Rough figures, taken from calculations and perturbed at random.

Turning to the interface of In$_{x}$Ga$_{1-x}$N (x = 0.25) with Al$_{x}$Ga$_{1-x}$N (x = 0.75) on a (0001) GaN substrate (remark: this method failed a lab check: barrier for holes), the approximate HSE06+SOC valence band offset (In$_{0.25}$Ga$_{0.75}$N relative to Al$_{0.75}$Ga$_{0.25}$N) amounts to about 0.61 eV.
Based on approximate HSE06+SOC, the valence band offset (In$_{0.125}$Al$_{0.625}$Ga$_{0.25}$As$_{0.0625}$P$_{0.4375}$Sb$_{0.5}$ relative to In$_{0.5}$Al$_{0.5}$As) for the interface of In$_{0.125}$Al$_{0.625}$Ga$_{0.25}$As$_{0.0625}$P$_{0.4375}$Sb$_{0.5}$ with In$_{x}$Al$_{1-x}$As (x = 0.5) on a (001) InP substrate is estimated at 0.36 eV.
The approximate HSE06+SOC functional places the valence band offset (In$_{0.0625}$Al$_{0.3125}$Ga$_{0.625}$As relative to Al$_{0.125}$Ga$_{0.875}$As) for the interface of In$_{0.0625}$Al$_{0.3125}$Ga$_{0.625}$As with Al$_{x}$Ga$_{1-x}$As (x = 0.125) on a (110) GaAs substrate at about 0.17 eV.
Checked the approximate HSE06+SOC valence band offset (InSb relative to In$_{0.875}$Al$_{0.125}$Sb) for the interface of InSb with In$_{x}$Al$_{1-x}$Sb (x = 0.875) on a (110) InSb substrate and got 0.05 eV.
Density functional theory with approximate HSE06+SOC puts the valence band offset (Al$_{0.0625}$Ga$_{0.9375}$P relative to Al$_{0.5625}$Ga$_{0.4375}$P) for the interface of Al$_{x}$Ga$_{1-x}$P (x = 0.0625) with Al$_{x}$Ga$_{1-x}$P (x = 0.5625) on a (001) GaP substrate at about 0.48 eV.
Approximate HSE06+SOC puts the valence band offset (GaN relative to In$_{0.25}$Al$_{0.75}$N) for GaN/In0.25Al0.75N on Mg0.0625Zn0.9375O(0001) (remark: this method failed a lab check: barrier for holes) at about 0.31 eV.
The valence band offset (InP relative to Hg$_{0.5}$Mg$_{0.5}$S$_{0.875}$Se$_{0.125}$) for InP/Hg0.5Mg0.5S0.875Se0.125 on InP(110), according to approximate HSE06+SOC, is about 0.6 eV.
In the case of the interface of Al$_{x}$Ga$_{1-x}$As (x = 0.6875) with Al$_{x}$Ga$_{1-x}$As (x = 0.25) on a (110) GaAs substrate, the valence band offset (Al$_{0.6875}$Ga$_{0.3125}$As relative to Al$_{0.25}$Ga$_{0.75}$As) from approximate HSE06+SOC is about -0.34 eV.
The valence band offset (In$_{0.6875}$Al$_{0.3125}$As$_{0.875}$P$_{0.125}$ relative to In$_{0.375}$Al$_{0.625}$As) obtained with approximate HSE06+SOC for In0.6875Al0.3125As0.875P0.125/In0.375Al0.625As on InP(001) is about 0.04 eV.
Using approximate HSE06+SOC, we find that the valence band offset (GaAs relative to In$_{0.1875}$Al$_{0.8125}$P) for the interface of GaAs with In$_{x}$Al$_{1-x}$P (x = 0.1875) on a (001) GaAs substrate is 0.8 eV.
System: the interface of AlAs with InP on a (110) AlP$_{0.625}$Sb$_{0.375}$ substrate; functional: approximate HSE06+SOC; valence band offset (AlAs relative to InP): about -0.16 eV.
For the interface of In$_{0.625}$Al$_{0.25}$Ga$_{0.125}$P with In$_{0.1875}$Al$_{0.8125}$As$_{0.4375}$P$_{0.5625}$ on a (110) GaAs substrate, the valence band offset (In$_{0.625}$Al$_{0.25}$Ga$_{0.125}$P relative to In$_{0.1875}$Al$_{0.8125}$As$_{0.4375}$P$_{0.5625}$) at the approximate HSE06+SOC level of theory is about -0.06 eV.
Approximate dielectric-dependent hybrid+SOC valence band offset (Ba$_{0.5}$Sr$_{0.5}$Hf$_{0.25}$Ti$_{0.75}$O$_{3}$ relative to KNbO$_{3}$) for the interface of Ba$_{0.5}$Sr$_{0.5}$Hf$_{0.25}$Ti$_{0.75}$O$_{3}$ with KNbO$_{3}$ on a (001) SrTiO$_{3}$ substrate: 0.15 eV.
[approximate HSE06+SOC] The valence band offset (Al$_{0.5625}$Ga$_{0.4375}$As relative to In$_{0.6875}$Ga$_{0.3125}$P) for the interface of Al$_{x}$Ga$_{1-x}$As (x = 0.5625) with In$_{x}$Ga$_{1-x}$P (x = 0.6875) on a (001) GaAs substrate is 0.0 eV.
Within approximate HSE06+SOC, the valence band offset (In$_{0.3125}$Al$_{0.6875}$As$_{0.6875}$P$_{0.3125}$ relative to GaAs) for In0.3125Al0.6875As0.6875P0.3125/GaAs on GaAs(001) comes to -0.35 eV.
